Properties predicted by machine learning:

ML-r2SCAN meta-GGA run on B11Fe75Zr14 glass (remark: a learned potential made the glass; the modulus is about 15% above a fully relaxed glass's) finished: Young's modulus (Y) = 132 GPa
ML-r2SCAN+rVV10 run on Ag9Ga21Se70 glass (remark: a learned potential made the glass) finished: Young's modulus (Y) = 25.5 GPa
ML-r2SCAN+rVV10 run on C0.86H0.14 glass (2.656 g/cm3) (remark: a learned potential made the glass) finished: Young's modulus (Y) = 471 GPa
ML-r2SCAN+rVV10 run on amorphous Si63Mg15Ge13K9 oxide (remark: a learned potential made the glass) finished: Young's modulus (Y) = 59 GPa
ML-r2SCAN+rVV10 run on ZrOxNy glass (N/(N+O) = 0.13) (remark: a learned potential made the glass) finished: Young's modulus (Y) = 144 GPa
ML-r2SCAN+rVV10 run on amorphous Ba86Al8Fe6 oxide (remark: a learned potential made the glass) finished: Young's modulus (Y) = 40.3 GPa
ML-r2SCAN+rVV10 run on Ca20Se56Te24 glass (remark: a learned potential made the glass) finished: Young's modulus (Y) = 22.8 GPa
ML-r2SCAN+rVV10 run on amorphous Si78Hf15B7 oxide (remark: a learned potential made the glass) finished: Young's modulus (Y) = 65 GPa